a-SiO₂/(Ag,Sm)Ox/a-HfO₂ (Ag:Sm = 75:25 in the interlayer) was studied in ML-r²SCAN (remark: a learned potential made the glass; this method failed a lab check; the HfO2 is largely crystalline), where its threshold shift equals -0.882 V.

a-SiO₂/(Gd,Mg)Ox/a-HfO₂ (Gd:Mg = 50:50 in the interlayer) was studied in ML-r²SCAN (remark: a learned potential made the glass; this method failed a lab check; the HfO2 is largely crystalline), where its threshold shift equals -0.408 V.

a-SiO₂/(B,Bi)Ox/a-HfO₂ (B:Bi = 75:25 in the interlayer) was studied in ML-r²SCAN (remark: a learned potential made the glass; this method failed a lab check; the HfO2 is largely crystalline), where its threshold shift equals -0.454 V.

Within ML-r²SCAN, amorphous SiO2/HfO2 with an oxide layer of 75% W and 25% Lu (remark: a learned potential made the glass; this method failed a lab check; the HfO2 is largely crystalline) is found to have a threshold shift of -0.123 V.

Within ML-r²SCAN, a-SiO₂/(Lu,Rb)Ox/a-HfO₂ (Lu:Rb = 75:25 in the interlayer) (remark: a learned potential made the glass; this method failed a lab check; the HfO2 is largely crystalline) is found to have a threshold shift of -0.685 V.

a-SiO₂/a-HfO₂ (oxide layer: 50% Be + 50% Nb, 10.9×10¹⁴ cations/cm²) was studied in ML-r²SCAN (remark: a learned potential made the glass; this method failed a lab check; the HfO2 is largely crystalline), where its threshold shift equals -0.029 V.

Within ML-r²SCAN, amorphous SiO2/HfO2 with an oxide layer of 75% Na and 25% Sr (remark: a learned potential made the glass; this method failed a lab check; the HfO2 is largely crystalline) is found to have a threshold shift of -1.528 V.

Within ML-r²SCAN, a-SiO₂/(Gd,Ga)Ox/a-HfO₂ (Gd:Ga = 50:50 in the interlayer) (remark: a learned potential made the glass; this method failed a lab check; the HfO2 is largely crystalline) is found to have a threshold shift of -0.210 V.